Machine-learning estimates for known or invented materials.

With ML-r2SCAN, we obtain for the (10-10) surface of Ba3FeS2O9 (P63/mmc) a position of filled surface states above the valence band edge of 0.184 eV.

Calculations on FrCrO5B(010) surface (Pbcm) with ML-r2SCAN yield a position of filled surface states above the valence band edge of 0.249 eV.

Calculations on VMgCs2Cl6(0001) surface (P-3m1) with ML-r2SCAN+U+rVV10 yield a position of filled surface states above the valence band edge of 0.272 eV.

Calculations on NbPaO5(30-2) surface (P21/c) with ML-r2SCAN yield a position of filled surface states above the valence band edge of 0.383 eV.

Calculations on RhGa3O6(0001) surface (R-3) with ML-r2SCAN yield a position of filled surface states above the valence band edge of 0.231 eV.

Calculations on Pd2Sn2S4O15(10-1) surface (P2/c) with ML-r2SCAN yield a position of filled surface states above the valence band edge of 0.165 eV.

Calculations on the (10-1) surface of Bi3HfNbO9 (P21) with ML-r2SCAN yield a position of filled surface states above the valence band edge of 0.279 eV.

Calculations on SmBa3PS7(001) surface (Pnma) with ML-r2SCAN+rVV10 yield a position of filled surface states above the valence band edge of 0.169 eV.